Surrogate-model predictions

crystal & space group & system & functional & result \\
\hline
ZnS & - & mobile interstitial Hf in charge state +2, zinc-blende & ML-r2SCAN & migration energy 1.4 eV \\
C & Fd-3m & S_C with a neighbouring V_C carrying total charge -1, diamond-cubic & ML-r2SCAN & rate-limiting migration barrier 7.25 eV \\
HfSiO4 & I41/amd & complex of Mg on the Si sublattice and N on the O sublattice at nearest-neighbour separation & ML-estimated HSE06 & binding energy (Fermi level at the valence band's top) 3.13 eV \\
CaF2 & Fm-3m & Mo substituting for Ca as a nearest neighbour of Li at an interstitial site & ML-predicted HSE06 & binding energy (Fermi level at the conduction band's bottom) 1.68 eV \\